According to ML-PBEsol, BiAl₂As (I4̄2d) has a compression modulus of 57 GPa.
At the ML-r2SCAN with HSE06 band edges level, the point defect Bi_O in Dy₂O₃ (P3̄m1) (in the growth that favours it most) (remark: further charges may be stable) shows a formation energy with the Fermi level at midgap of 3.57 eV.